## BiSbTe3 (space group Pnma)
ML-r²SCAN and r²SCAN+rVV10 results
static dielectric constant ε0: 65.3